Predictions of a model fitted to DFT for possibly hypothetical materials (not simulated directly)

| crystal | symmetry | case | theory | ionization energy [eV] |
|---|---|---|---|---|
| HfNa3Se6V2 | C2/m | (001) surface plane, from the bulk band edges | ML-HSE06 | 2.84 |